Estimated by a model fitted to DFT

[estimated r2SCAN+rVV10] I4/m Nb5Te4(110) on Fm-3m Cs2PbCl6(100) (remark: this method failed a lab check: work of separation): work of separation = 0.4 J/m²
[estimated r2SCAN+rVV10] CoGa(111) (Pm-3m) deposited on KLuS₂(0001) (R-3m) (remark: this method failed a lab check: work of separation): work of separation = 0.5 J/m²
[estimated r2SCAN+rVV10] CuAu₃(100) (Pm-3m) deposited on Co₂MnSi(111) (Fm-3m): work of separation = 3.3 J/m²
[estimated r2SCAN+rVV10] P21/m ZrTe3(001) on P63/mmc Ti(10-10): work of separation = 2.4 J/m²
[estimated r2SCAN+rVV10] PtS(110) (P4₂/mmc) deposited on RbSmO₂(0001) (R-3m): work of separation = 0.7 J/m²
[estimated r2SCAN+rVV10] Im-3m Ta(110) on C2/c LaNbO4(110) (remark: this method failed a lab check: work of separation): work of separation = 1.3 J/m²
[estimated r2SCAN+rVV10] NbC(110) (rock salt type) with a Pd(111) overlayer (remark: this method has passed no lab check, and failed one on pairs that react): work of separation = 4.2 J/m²
[estimated r2SCAN+rVV10] MoC(10-10) (P-6m2) deposited on Zr(0001) (P6₃/mmc): work of separation = 5.7 J/m²
[estimated r2SCAN+rVV10] P4/nmm ZrS(001) on P4/mmm CoPt(100): work of separation = 2.7 J/m²
[estimated r2SCAN+rVV10] Fm-3m Ir2P(111) on Pm-3n Mo3Ge(110): work of separation = 4.5 J/m²
[estimated r2SCAN+rVV10] Fm-3m LiF(100) on Fm-3m Rb2S(111): work of separation = 0.2 J/m²
[estimated r2SCAN+rVV10] TbAs(100) (Fm-3m) deposited on CdSe(100) (F-43m) (remark: this method failed a lab check: work of separation): work of separation = 0.9 J/m²
[estimated r2SCAN+rVV10] Pd(100) (Fm-3m) deposited on YFeO₃(001) (Pnma) (remark: this method failed a lab check: work of separation): work of separation = 1.8 J/m²
[estimated r2SCAN+rVV10] Ca(100) (Fm-3m) deposited on BaNbO₃(100) (Pm-3m): work of separation = 2.3 J/m²
[estimated r2SCAN+rVV10] K(111) (Im-3m) deposited on MgB₄(100) (Pnma) (remark: this method failed a lab check: work of separation): work of separation = 1 J/m²
[estimated r2SCAN+rVV10] Pm-3m RuAl(110) on R-3m SrCN2(11-20) (remark: this method failed a lab check: work of separation): work of separation = 0.9 J/m²
[estimated r2SCAN+rVV10] Y₅Ge₃(0001) (P6₃/mcm) deposited on Al(111) (Fm-3m): work of separation = 2 J/m²
[estimated r2SCAN+rVV10] Cu₃Al(021) (Pmmn) deposited on CsF(100) (Fm-3m) (remark: this method failed a lab check: work of separation): work of separation = 0.7 J/m²
[estimated r2SCAN+rVV10] SnF₄(001) (I4/mmm) deposited on CuBr(110) (F-43m): work of separation = 0.2 J/m²
[estimated r2SCAN+rVV10] TaP(001) (I4₁md) deposited on Sc₂C(10-10) (P-3m1): work of separation = 4 J/m²
[estimated r2SCAN+rVV10] Fm-3m ThP(100) on Im-3m Li(111): work of separation = 1.1 J/m²
[estimated r2SCAN+rVV10] Pm-3m Pd3Sn(100) on Fm-3m AgCl(100) (remark: this method failed a lab check: work of separation): work of separation = 1.5 J/m²
[estimated r2SCAN+rVV10] MoSi₂(101) (molybdenum disilicide type) with a Rh(111) overlayer (remark: this method has passed no lab check, and failed one on pairs that react): work of separation = 4.7 J/m²
[estimated r2SCAN+rVV10] Rh₂P(100) (Fm-3m) deposited on Ni₃P(100) (I-4): work of separation = 4.1 J/m²
[estimated r2SCAN+rVV10] ScVO₄(110) (I4₁/amd) deposited on NaRhO₂(10-14) (R-3m): work of separation = 1.1 J/m²
[estimated r2SCAN+rVV10] TiO2-ended BaTiO₃(001) (cubic perovskite type) with a Ce(001) overlayer (remark: this method failed a lab check: a work of adhesion's change between two substrates): work of separation = 2.8 J/m²
[estimated r2SCAN+rVV10] Cmcm NaAlF4(010) on P42/nmc ZrO2(001): work of separation = 0.7 J/m²
[estimated r2SCAN+rVV10] ZnGeP₂(101) (I-42d) deposited on TlI(010) (Cmcm): work of separation = 0.3 J/m²
[estimated r2SCAN+rVV10] HoHg(100) (Pm-3m) deposited on PdCoO₂(0001) (R-3m): work of separation = 5.5 J/m²
[estimated r2SCAN+rVV10] HfO₂(110) (Fm-3m) deposited on GaSb(110) (F-43m): work of separation = 1 J/m²
[estimated r2SCAN+rVV10] Pm-3m TiTc(111) on R-3m YOF(0001) (remark: this method failed a lab check: work of separation): work of separation = 0.7 J/m²
[estimated r2SCAN+rVV10] LaCu₂(0001) (P6/mmm) deposited on IrSi(011) (Pnma): work of separation = 2.8 J/m²